PrNdW2N6 (R3) | ML-GW (G0W0@HSE06) (remark: 4f levels left out) | predicted band gap 1.95 eV
amorphous (GeO$_2$)$_{0.694}$(Ta$_2$O$_5$)$_{0.176}$(TeO$_2$)$_{0.082}$(ZrO$_2$)$_{0.047}$ | ML-r2SCAN+rVV10 (remark: a learned potential made the glass) | Young modulus 65 GPa
C$_2$H$_6$Br$_2$STe (P2$_1$/c, #14) | ML-r2SCAN+rVV10 | m$_e$* 1.29 m_0
Nb$_3$Sn(110) on an Al$_5$C$_3$N(0001) substrate, lattice match 2 | ML-r2SCAN+rVV10 (remark: this method failed a lab check) | work of separation 2.37 J m-2
Sr$_2$La$_2$Ga$_8$B$_4$Ir$_4$Ru$_3$ (P$\bar{3}$m1, #164) | ML-r2SCAN, quasi-harmonic to first order | α$_V$/3 at room temperature (r2SCAN) 8.5 ppm/K
junction between InAs$_{0.75}$P$_{0.25}$ and Al$_{0.3125}$Ga$_{0.6875}$Sb (substrate: GaSb(001)) | ML-HSE06 + spin-orbit coupling (remark: this method failed a lab check) | conduction band discontinuity ΔE$_c$ (positive if higher in Al$_{0.3125}$Ga$_{0.6875}$Sb) 1.05 eV
Ni$_4$H$_5$ (P$\bar{3}$m1, #164) | ML-HSE06 | predicted band gap 0.00 eV
Fe$_{17}$O$_{24}$ (Cm, #8) | ML-HSE06 | high-frequency relative permittivity 6.04
NaBr(100) on a MnPS$_3$(001) substrate | ML-r2SCAN+rVV10 (remark: this method failed a lab check) | work of separation 0.20 J m-2
crystalline WZr deposited on a-HfSiO$_4$ | ML-r2SCAN (remark: a learned potential made the glass) | unrelaxed W$_{sep}$ 2.81 J m-2
monolayer TiS3 on Au(110) | ML-r2SCAN+rVV10 with HSE06 band edges (remark: this method failed a lab check) | Schottky barrier to the conduction band 0.22 eV
Zn$_7$MgSe$_8$ (F$\bar{4}$3m, #216), Gd replacing Zn (Gd$_{Zn}$) | ML-r2SCAN with HSE06 band edges (remark: further charges may be stable; 4f levels left out) | E(0/+) - E$_{VBM}$ 2.50 eV